Estimated by a model fitted to DFT

Fm-3m ScB12(100) on P-31m CaSb2O6(10-12)
functional: ML-estimated r2SCAN+rVV10
remark: this method failed a lab check: work of separation
work of separation: 2.83 J/m²